We used a machine-learned model to estimate what the named method would give for every value below; these are not calculations or measurements. Some random noise has been added.

With the ML-estimated HSE06 functional, the neutral-pair binding energy for a single Ag interstitial immediately neighbouring Y on the B sublattice in bulk hexagonal BN works out to 2.11 eV.
If ML-estimated HSE06 is used for the 1NN complex of one Bi atom in place of a host S atom with one Au atom in an interstitial position in bulk 2H-WS2, the resulting pair dissociation energy (energy needed to split the neutral pair into isolated neutral defects) is 0.3 eV.
The predicted neutral-pair binding energy (positive when the pair is more stable than its separate neutral parts) for an extra C atom between lattice sites directly beside C on the O sublattice in polar orthorhombic HfO2, using ML-estimated HSE06, is 3.8 eV.
In this work, the binding energy (drop in energy from two distant neutral defects to one neutral pair) for zinc-blende ZnTe containing an interstitial Na atom and Zr at an interstitial site as nearest neighbours at the ML-estimated HSE06 level is 0.3 eV.
Our ML-estimated HSE06 estimate of the defect binding energy (pair and separate parts all uncharged, positive means bound) for N on the P sublattice and one Ni atom in an interstitial position on neighbouring sites in InP (F-43m) is 0.8 eV.
Note on vanadium at a site normally held by In as a nearest neighbour of an interstitial N atom in InGaAs2 (P-4m2): pair dissociation energy (energy needed to split the neutral pair into isolated neutral defects) with ML-estimated HSE06 is 2.4 eV.
The ML-estimated HSE06 result for the neutral binding energy (referenced to the two isolated neutral defects, positive if pairing is favoured) of a single Mo atom replacing Cd with Cr substituting for Cd as its nearest neighbour in zinc-blende CdTe is about 0.44 eV.
We report the ML-estimated HSE06 binding energy for InP with the Ti_In substitutional defect sitting right next to the F-on-P substitution (remark: all defects neutral) as 0.5 eV.
What does ML-estimated HSE06 give for the binding energy of the F-on-Se substitution adjacent to Pd at a site normally held by W in monolayer WSe2 (remark: all defects neutral)? 2.64 eV.
